# ML estimates for real and hypothetical materials (not first-principles results)

We ran ML-r2SCAN+rVV10 on FeSI (Pmmn) and found that its modulus of rigidity is 18 GPa.

We ran ML-PBEsol on an Ac3GeS2(103) slab (Immm) and found that its specific surface energy is 0.6 J/m2.

We ran ML-r²SCAN on a W3Rh gate electrode on ZrO2 (remark: a learned potential made the glass) and found that its unrelaxed W_sep is 2.9 J/m2.

When a La7HfNb7MoO32(010) slab (P1) is calculated with ML-r²SCAN, the specific surface energy is 0.9 J/m2.

When a-CoSiB (atomic ratio Co:Si:B = 15:61:24) is calculated with ML-r²SCAN (remark: a learned potential made the glass), the formation energy is 0.2 eV atom⁻¹.

We ran ML-PBEsol on the (100) surface of Ti4ZnB (P4/mcc) and found that its specific surface energy is 2.3 J/m2.

We ran ML-r2SCAN+U on a CoSb2O4(110) slab (P4_2/mbc) and found that its valence band maximum below the vacuum level is 5.7 eV.

We ran ML-r²SCAN on Ca2Mn13Si3Ge6 (Pm) and found that its bulk elastic modulus is 73 GPa.

We ran ML-r²SCAN on Zr2CuSn4 (Amm2) and found that its bulk elastic modulus is 95 GPa.

When neutral v_{O} in Li4Mg2Mn2Gd3AlO12 (C2) (at the O-rich extreme) is calculated with ML-r2SCAN+U, the E_form is 6.5 eV.

When 2L-MnBi2Te4 is calculated with ML-r2SCAN+rVV10 (remark: this method failed a lab check), the work of separation W_sep is 0.30 J/m2.

When a 4H-SiC channel with a Ti0.9Ge0.1O2 dielectric is calculated with ML-r2SCAN with hybrid band edges (remark: a learned potential made the glass; this method failed a lab check), the E_c(Ti0.9Ge0.1O2) - E_c(4H-SiC) is -0.2 eV.

When a CsOH(110) slab (Cmc2_1) (from the bulk band edges) is calculated with ML-r²SCAN, the valence band maximum below the vacuum level is 3.9 eV.

We ran ML-r2SCAN with HSE06 band edges on As vacancy in SrZnAsF (P4/nmm) (remark: further charges may be stable) and found that its transition level ε(+/0) measured from the VBM is 1.1 eV.

We ran ML-r2SCAN and r2SCAN+rVV10 on CsK2ZnSbI8 (R3) and found that its ε_∞ is 4.0.

When Y on In's site in AgZnInSe3 (Cm) (in the growth that favours it most) is calculated with ML-r2SCAN+rVV10 with HSE06 band edges (remark: further charges may be stable), the E_form (E_F at midgap) is 1.1 eV.

We ran ML-r2SCAN+rVV10 on a-Sn–Ga–Si–O (26.1 at.% Sn, 5.8 at.% Ga, 2.4 at.% Si and 65.7 at.% O) (remark: a learned potential made the glass) and found that its density ρ is 6.1 g/cc.

We ran ML-HSE06 + spin-orbit coupling on the InAlN (In fraction 0.1875)/In0.0625Al0.8125Ga0.125N heterojunction grown on ZnO(0001) (remark: this method failed a lab check) and found that its E_v(In0.1875Al0.8125N) - E_v(In0.0625Al0.8125Ga0.125N) is 0.1 eV.

We ran ML-r2SCAN+rVV10 on 2L-MnAsS4 (remark: this method failed a lab check) and found that its work of separation W_sep is 0.30 J/m2.

When (Lu,Zr)O_x-inserted amorphous SiO2/HfO2 at a cation dose of 10.9×10¹⁴ cm⁻² (50% Lu, 50% Zr) is calculated with ML-r²SCAN (remark: a learned potential made the glass; this method failed a lab check; the HfO2 is largely crystalline), the gate threshold voltage shift is -0.14 V.

When R3m InSe(0001) on P63mc ZnO(11-20) is calculated with ML-r2SCAN+rVV10 with HSE06 band edges, the E_v(InSe) - E_v(ZnO) is 0.9 eV.

When a 1L-MoS2 channel with a GaNbO4 dielectric is calculated with ML-r2SCAN with hybrid band edges (remark: a learned potential made the glass; this method failed a lab check), the E_c(GaNbO4) - E_c(MoS2) is 0.9 eV.

We ran ML-r2SCAN with HSE06 band edges on YCo5/AlGaN2 (10-10) (remark: this method failed a lab check) and found that its barrier height Φ_Bn is 1.9 eV.

We ran ML-r²SCAN on a LuPb gate electrode on SiO2 (remark: a learned potential made the glass) and found that its unrelaxed W_sep is 0.9 J/m2.